About these data: all values are estimated by a machine-learned model of the named method and are neither calculated nor measured. Some random noise has been added.

Method: ML-r2SCAN+rVV10; property: relaxed work of separation; structure: Ag(111) deposited over 2.0 atoms/nm² of H on ζ-Fe2N-type W₂C(111) (remark: this method has passed no lab check, and failed one on pairs that react); value: about 2.5 J/m2.
For reference, the ML-r²SCAN relaxed separation work for the CuAu(101)/rhombohedral oxyfluoride-type YOF(0001) boundary decorated with 12.9 atoms/nm² of H (remark: not checked against measurements) is about 0.1 J/m2.
Q: What is the ML-r2SCAN+rVV10 film-substrate work of separation (including relaxation, with the impurity remaining on the surface where it is more stable) for the Ir(111)/GeO₂(0001) (quartz type) interface after the addition of 2.4 atoms of O per square nanometre (remark: this method failed a lab check: a work of adhesion's change between two substrates)? A: 0.4 J/m2.
The predicted relaxed adhesion energy (work per area to split the interface, minimized over which surface keeps the impurity) for the W(110)/rock salt-type HfN(110) boundary decorated with P at 10.4 atoms per nm² (remark: not checked against measurements), using ML-r²SCAN, is 2.76 J/m2.
Next is the NiAl(110)/rock salt-type HfN(001) boundary decorated with F at 8.7 atoms per nm² (remark: this method has passed no lab check, and failed one on pairs that react), where ML-r2SCAN+rVV10 puts the relaxed film-substrate work of separation at 0.9 J/m2.
For the relaxed work of separation of an interface holding a sheet density of 9.2e14 Mg atoms per cm² between TiN(001) and Ti-terminated 312 MAX-type Ti₃AlC₂(0001) (remark: not checked against measurements), ML-r²SCAN yields 1.2 J/m2.
The short answer is that the ML-r2SCAN+rVV10 work of separation (relaxed, with the impurity staying on whichever surface gives the lower energy) for Rh(001) deposited over B at a dose of 9.4e14 cm^-2 on B-terminated aluminium diboride-type NbB₂(0001) (remark: this method has passed no lab check, and failed one on pairs that react) is 2.66 J/m2.
The interfacial work of separation obtained with ML-r2SCAN+rVV10 for an overlayer of Fe(110) on rock salt-type NaCl(110) with an amount of Si equivalent to 0.50 ML at the buried interface (remark: this method failed a lab check: a work of adhesion's change between two substrates) is 0.4 J/m2.
Going by ML-r2SCAN+rVV10, the relaxed work of separation (cost per unit area of detaching the film, with the impurity on the more favourable face) for the Ag(111)/W5Si3-type Mo₅Si₃(101) stack with 9.6e14 atoms/cm² of B between the layers (remark: this method has passed no lab check, and failed one on pairs that react) should be about 2.1 J/m2.
What does ML-r2SCAN+rVV10 give for the relaxed separation energy per unit area of an interface holding B at a dose of 6.6e14 cm^-2 between Co(0001) and X2 oxyorthosilicate-type Y₂SiO₅(1̄11) (remark: this method failed a lab check: a work of adhesion's change between two substrates)? 2.2 J/m2.
Here the work of separation (relaxed separated slabs minus the joined interface, per unit area, with the impurity on its preferred side) for a film of Mo(110) on bixbyite-type Sc₂O₃(110) with 0.22 ML of Mg at the interface (remark: this method failed a lab check: a work of adhesion's change between two substrates) is given by ML-r2SCAN+rVV10 as about 1.5 J/m2.
Within the ML-r²SCAN approximation, the relaxed work of separation (impurity left on the energetically preferred surface) for Sn(100)/zircon-type ZrSiO₄(101) with B at a dose of 9.6e14 cm^-2 between film and substrate (remark: not checked against measurements) takes the value 0.8 J/m2.
Entry for the Sr(111)/W-terminated tungsten carbide-type WC(0001) interface with H at a coverage of 0.86 ML (remark: not checked against measurements): ML-r²SCAN interfacial work of separation = 1.56 J/m2.
With the ML-r2SCAN+rVV10 functional, the film-substrate work of separation (including relaxation, with the impurity remaining on the surface where it is more stable) for orthorhombic perovskite-type LaScO₃(100) coated with Cu(111), with Cl at 0.12 monolayer coverage at the boundary (remark: this method failed a lab check: a work of adhesion's change between two substrates) works out to 0.8 J/m2.
Turning to the Sn(100)/C40-type TaSi₂(101̄1) stack with a sheet density of 9.9e14 Mn atoms per cm² between the layers (remark: not checked against measurements), the ML-r²SCAN interfacial work of separation (both surfaces relaxed, impurity retained by the one that binds it more strongly) amounts to 2.4 J/m2.
The ML-r²SCAN prediction for the relaxed separation energy per unit area of an overlayer of TiN(001) on TaN-terminated ε-Fe2N-type Ta₂N(1̄21̄1) with 10.8 atoms/nm² of Mg at the buried interface (remark: not checked against measurements) is 1.18 J/m2.
Q: What is the ML-r2SCAN+rVV10 relaxed separation work for the Rh(001)/HfO₂(100) (polar orthorhombic hafnia type) interface with 7.9 C atoms per square nanometre (remark: this method failed a lab check: a work of adhesion's change between two substrates)? A: about 0.6 J/m2.
With exchange and correlation described by ML-r2SCAN+rVV10, the interfacial work of separation for the Au(111)/Sr-terminated orthorhombic perovskite-type SrHfO₃(101) interface after the addition of an amount of O equivalent to 0.94 ML (remark: this method failed a lab check: a work of adhesion's change between two substrates) is about 1.4 J/m2.
